Neural-network predictions for materials that may not exist

## rhombohedral CaMg2Al9 (R-3m, #166)
ML-r2SCAN results
avg. Im ε_inter for λ from 800 to 2500 nm: 79